Surrogate-model predictions

ML-estimated r2SCAN+rVV10 predicts that ZrSi(001) [Cmcm]/Ca₂ZnN₂(110) [I4/mmm] (remark: this method failed a lab check: work of separation) has a work of separation W_sep of 1.8 J m⁻².